A fitted model's guesses for materials that may not exist (not first-principles results).

Compound & Symmetry & Method & Remark & Predicted energy gap [eV] \\
\hline
Mg$_3$NiNb$_2$O$_9$ & #150 & ML-HSE06 & - & 4.5 \\
Nd2Ti3O8I2 & Pbcn & ML-HSE06 & 4f levels left out & 3.0 \\
KScGeTe$_3$ & #15 & ML-HSE06 & - & 1.4 \\
MgZn$_2$In$_4$Al$_3$SnSbN$_{12}$ & #1 & ML-G0W0 with spin-orbit coupling & - & 2.2 \\
Ga$_3$Fe$_2$Bi$_4$S$_3$O$_{22}$ & #5 & ML-GW (G₀W₀@r²SCAN) & - & 3.2 \\
Au2SbBaTe2 & P21/c & ML-HSE06 & - & 0.0 \\
Nb$_9$B$_2$N$_5$O$_{26}$ & #8 & ML-HSE06 & - & 2.4 \\
La3NpP2N8 & P-3m1 & ML-HSE06 & - & 1.7 \\
Li$_5$Ni$_3$Mn$_2$O$_{10}$ & #2 & ML-HSE06 & - & 1.7 \\
RbCeGdH6 & F-43m & ML-HSE06 & - & 0.0 \\
SrZnHgBr$_3$Cl$_3$ & #136 & ML-HSE06 & - & 3.1 \\
TlNiAlF$_6$ & #149 & ML-HSE06 & - & 5.8 \\
La$_2$Ti$_4$O$_{11}$ & #14 & ML-HSE06 & - & 4.5 \\
MnFeSeO6 & P-1 & ML-HSE06 & - & 2.3 \\
BiAgTe & #156 & ML-HSE06 & - & 0.0 \\
Tl$_5$BiTe$_4$ & #12 & ML-HSE06 & - & 0.4 \\
Fe$_7$In(PO$_4$)$_8$ & #1 & ML-HSE06 & - & 4.4 \\
Ca$_5$Pd$_2$O$_8$F$_2$ & #14 & ML-HSE06 & - & 2.8 \\
Tb(SO3)Br & Pnma & ML-HSE06 & 4f levels left out & 5.8 \\
Li$_2$HfWN$_4$ & #7 & ML-HSE06 & - & 3.3 \\
LiScSiS$_4$ & #63 & ML-HSE06 & - & 2.3 \\
C11H16BNO4 & P21 & ML-HSE06 & - & 5.0 \\
LuInBr$_6$ & #5 & ML-HSE06 & - & 3.8 \\
RbDy$_2$CuSe$_4$ & #63 & ML-GW (G₀W₀@HSE06) & 4f levels left out & 2.1 \\